| Compound | Symmetry | Method | B$_0$ [GPa] |
|---|---|---|---|
| LiNi3As2 | C2/m | ML-r2SCAN | 120 |
| Sr4Ca11NaO16 | I4/mmm | ML-r2SCAN | 103 |
| ZnTiPo3 | R-3c | ML-r2SCAN | 43.0 |
| Zr3BS2 | C2/m | ML-r2SCAN | 139 |
| ZrTiAs | I4/mmm | ML-r2SCAN | 146 |
| Al$_4$V$_2$Ga$_9$Cu$_9$Au | R3m | ML-r2SCAN | 116 |
| Th$_2$Ni$_2$As$_3$ | P2/m | ML-r2SCAN | 122 |
| Zr2Re3Al | P63/mmc | ML-r2SCAN | 225 |
| Na$_2$Si$_2$O$_5$ (sodium disilicate) | Aem2 | ML-r2SCAN | 55 |
| BaBeSbAs | I4/mmm | ML-r2SCAN+rVV10 | 50.8 |
| Ca3ZnS4 | P-43m | ML-r2SCAN | 47.5 |
| Ag$_2$CoClO$_6$ | R3 | ML-r2SCAN+U | 103 |